Throughout this document, values are a machine-learned model's estimates of what the named functional would produce, not calculations or measurements. Some random noise has been added.

When one Ti atom in an interstitial position located at the Ge(001)/PdSi boundary (remark: an idealized interface) is treated with estimated r2SCAN, the bulk-to-interface segregation energy is -2.5 eV.
Evaluating the bulk-to-interface segregation energy for Se substituting for Si at the interface between Sr5Ge3 and Si(110) (remark: an idealized interface) with estimated r2SCAN gives -3.1 eV.
Checked the estimated r2SCAN minimum segregation energy (interface minus semiconductor interior, at the most favourable site) for substitutional Sn placed at the TiAl-on-Si(001) interface (remark: an idealized interface) and got -0.6 eV.
The predicted work of separation (relaxed separated slabs minus the joined interface, per unit area, with the impurity on its preferred side) for an overlayer of Pt(001) on Li-ended γ-LiAlO2-type LiAlO2(101) with O at a coverage of 0.38 ML at the buried interface (remark: not checked against measurements), using estimated r2SCAN, is about 0.8 J/m².
Entry for substitutional Pt on the La site in the first coordination shell of substitutional C on the O site in LaAlO3: estimated HSE06 complex binding energy (sum of the two neutral formation energies minus that of the neutral pair) = 1.6 eV.
Checked the estimated r2SCAN relaxed separation energy per unit area for Rh(111)/HfO2(001) (tetragonal zirconia structure) with 9.2e14 atoms/cm² of N between film and substrate (remark: not checked against measurements) and got 0.20 J/m².
When the Al(001)-on-MgO(001) (rock salt structure) interface carrying 6.3 atoms of F per square nanometre (remark: not checked against measurements) is treated with estimated r2SCAN, the relaxed film-substrate work of separation is about 0.45 J/m².
Within estimated r2SCAN, the impurity-modified work of separation for an overlayer of Pb(001) on Ti2N(111) (anti-rutile structure) with 0.25 ML of N at the buried interface (remark: not checked against measurements) comes to 0.1 J/m2.
If you need the defect binding energy (pair and separate parts all uncharged, positive means bound) for a single O atom replacing Ge adjacent to one Cd atom in place of a host Ge atom in SiGe, ordered as zinc blende (the real alloy is random), estimated HSE06 gives 1.4 eV.
Next is an interface between AuZn (relaxed from COD 1510322) and Si(110) containing an extra S atom between lattice sites (remark: an idealized interface), where estimated r2SCAN puts the segregation energy per atom (most stable interface position minus a position inside the semiconductor) at about -1.7 eV.
In this work, the attachment energy (one extra neutral interstitial joining a neutral cluster, positive if bound) for Fe at an interstitial site trapped by the vacancy-centred S3V cluster in silicon at the estimated HSE06 level is about 1.13 eV.
The estimated r2SCAN+rVV10 prediction for the work of separation after relaxation of the Ru(0001)/MoO2(-101) (tugarinovite structure) interface with 1/4 ML of Cl (remark: this method has passed no lab check, and failed one on pairs that react) is about 0.8 J/m².
We report the estimated r2SCAN best-site segregation energy for Pd on Si(001) with an extra C atom between lattice sites at the interface (remark: an idealized interface) as -2.0 eV.
